Estimates from a network trained on simulations for possibly hypothetical materials

ML-r2SCAN+rVV10 with HSE06 band edges run on CuAu(101) bonded to fluorite-structured PbF₂(110) finished: electron barrier = 2.61 eV